Neither calculated nor measured, every value below is a machine-learned model's estimate of what the named method would find. Some random noise has been added.

Evaluating the relaxed film-substrate work of separation for Pd(111) bonded to PtCoO2(11-20) (delafossite structure) with 13.0 atoms/nm² of Zr in between (remark: this method has passed no lab check, and failed one on pairs that react) with surrogate r2SCAN+rVV10 gives 5.0 J/m2.
We consider a film of Pt(111) on TiO2(110) (rutile structure) with O at a coverage of 0.58 ML at the interface (remark: this method failed a lab check: a work of adhesion's change between two substrates), for which the surrogate r2SCAN+rVV10 relaxed work of separation (impurity left on the energetically preferred surface) is about 0.46 J/m².
The segregation energy per dopant atom obtained with surrogate r2SCAN for an interstitial Co atom at the Si(110) face beneath a layer of LaGa2 (remark: an idealized interface) is -2.5 eV.
Surrogate HSE06 | a vacancy with two Si and one C on neighbouring lattice sites in germanium (remark: all defects neutral) | total binding energy | -0.5 eV
Checked the surrogate r2SCAN+rVV10 relaxed work of separation (cost per unit area of detaching the film, with the impurity on the more favourable face) for the Ni(111)-on-PtCoO2(01-12) (delafossite structure) interface carrying 1.3e15 atoms/cm² of H (remark: this method has passed no lab check, and failed one on pairs that react) and got 1.3 J/m².
System: Ge at a site normally held by Si placed at the LaOs2-on-Si(111) interface (remark: an idealized interface); functional: surrogate r2SCAN; segregation energy (dopant energy at the best interface site minus that inside the semiconductor): -0.3 eV.
Question: For the nearest-neighbour pair of Mg substituting for In and the Pd_i defect in InGaAs2, what is the binding energy (separated minus paired, all defects neutral) in surrogate HSE06? Answer: 0.77 eV.
Result for the Sn(100)/ZnAl2O4(001) (spinel structure) boundary decorated with an amount of S equivalent to 1/4 ML (remark: this method failed a lab check: a work of adhesion's change between two substrates), surrogate r2SCAN+rVV10 level, relaxed work of separation (impurity left on the energetically preferred surface): 0.6 J/m2.
Turning to an overlayer of Cu(111) on trigonal boria-type B2O3(01-11) with 0.57 ML of S at the buried interface (remark: not checked against measurements), the surrogate r2SCAN relaxed separation work amounts to about 0.1 J/m².
Within the surrogate r2SCAN approximation, the solute segregation energy (energy with the dopant at its preferred interface site less that with it in the semiconductor) for one N atom in an interstitial position at the Si(110) face beneath a layer of Pd (remark: an idealized interface) takes the value -1.3 eV.
For In at a site normally held by Si directly beside the Cu interstitial in silicon, surrogate HSE06 gives the neutral binding energy (referenced to the two isolated neutral defects, positive if pairing is favoured) as 1.6 eV.
When the LaGa2 (relaxed from COD 8101139)/Si(110) heterointerface hosting the Mo_i defect (remark: an idealized interface) is treated with surrogate r2SCAN, the bulk-to-interface transfer energy (dopant energy at the best interface site minus that in the semiconductor) is -2.02 eV.
The surrogate HSE06 result for the pairing energy (isolated neutral defects minus neutral pair, positive if bound) of Cl occupying one O site adjacent to the Se-on-O substitution in hexagonal La2O3 is about -0.8 eV.
The surrogate HSE06 prediction for the sequential binding energy (energy with which the preformed neutral cluster holds one further neutral interstitial) of a vacancy whose nearest neighbours include two Al in germanium with an interstitial H atom attached is about 1.96 eV.
Using surrogate HSE06, we find that the binding energy (cost of moving the two defects far apart, all species neutral) for the Hf interstitial adjacent to the W_Si substitutional defect in SiGe, ordered as zinc blende (the real alloy is random) is 2.38 eV.
Within the surrogate r2SCAN approximation, the segregation energy (negative when the best interface site is more stable than a site inside the semiconductor) for an interface between Ga (α-gallium) and Si(111) containing Al substituting for Si (remark: an idealized interface) takes the value -0.8 eV.
Surrogate HSE06 predicts the pair binding energy for Cr substituting for Si as a nearest neighbour of the Ge_Si substitutional defect in 4H-SiC (remark: all defects neutral) to be about 0.3 eV.
In the case of the nearest-neighbour pair of N occupying one O site and Ta at a site normally held by In in In2O3 (Ia-3), the defect-pair binding energy (all species neutral, positive for attraction) from surrogate HSE06 is 2.4 eV.
